Estimated by a model fitted to DFT

{"compound": "Fe3Al(111)/YSi(111)", "method": "ML-estimated r2SCAN+rVV10", "W_sep [J/m^2]": 2.76}
{"compound": "CaAg(001)/MgS(100)", "method": "ML-estimated r2SCAN+rVV10", "remark": "this method failed a lab check: work of separation", "W_sep [J/m^2]": 0.77}